Predictions of a model fitted to DFT for possibly hypothetical materials.

MgF₂ [Pnma] | ML-r2SCAN+U | CBM effective mass: 0.52 m_0
Tl₃(C₁₂H₁₂)Cl [C2/c] | ML-r2SCAN meta-GGA | CBM effective mass: 0.83 m_0
Si₁₀H₇N₂ClO₂ [P2₁] | ML-r2SCAN+rVV10 | CBM effective mass: 1.85 m_0
Mg₇Ti₇GeO₂₃ [P4/mmm] | ML-r2SCAN meta-GGA | CBM effective mass: 1.34 m_0
Mg₃In₂Te₂S₄ [P2₁] | ML-r2SCAN+rVV10 | CBM effective mass: 0.273 m_0
HgZnTe₂ [Cm] | ML-r2SCAN+rVV10 | CBM effective mass: 0.060 m_0
CaAt·H₂O [Pmma] | ML-r2SCAN+rVV10 | CBM effective mass: 0.32 m_0
Ba₃Ag₂S₄ [C2/m] | ML-r2SCAN+rVV10 | CBM effective mass: 0.42 m_0
GeTeO₅ [P1̄] | ML-r2SCAN meta-GGA | CBM effective mass: 0.40 m_0
Rb₃Na₂F₅ [I4/mmm] | ML-r2SCAN meta-GGA | CBM effective mass: 0.54 m_0
Sr₃MgSn₂Se₄S₂ [C222₁] | ML-r2SCAN+rVV10 | CBM effective mass: 0.37 m_0
AgCrSi₂O₆ [Pbca] | ML-r2SCAN+U | CBM effective mass: 2.67 m_0
Zn₁₀H₁₆N₆S [P1̄] | ML-r2SCAN+rVV10 | CBM effective mass: 0.43 m_0
Rb₂VTeSe₂ [C2/m] | ML-r2SCAN+rVV10 | CBM effective mass: 3.0 m_0
ScBiCl₆ [C2] | ML-r2SCAN+rVV10 | CBM effective mass: 6.2 m_0
Ca3Ga4O9 [Cmm2] | ML-r2SCAN meta-GGA | CBM effective mass: 0.39 m_0
stephanite (Ag₅SbS₄) | ML-r2SCAN meta-GGA | CBM effective mass: 0.273 m_0
SmZnPO [R3̄m] | ML-r2SCAN meta-GGA | CBM effective mass: 0.74 m_0
Li₂YNb₅O₁₅ [P4/mbm] | ML-r2SCAN meta-GGA | CBM effective mass: 0.96 m_0
La₅Mo₂O₁₂ [C2] | ML-r2SCAN+U | CBM effective mass: 6.8 m_0
Cu₂Ti₃Ta(PO₄)₆ [R3] | ML-r2SCAN+U | CBM effective mass: 25.5 m_0
Ba₂Sc₂Se₅ [Ima2] | ML-r2SCAN+rVV10 | CBM effective mass: 0.87 m_0
NaLi2TlF6 [R3] | ML-r2SCAN meta-GGA | CBM effective mass: 0.91 m_0
Li₈PuO₆ [R3̄] | ML-r2SCAN meta-GGA | CBM effective mass: 24.2 m_0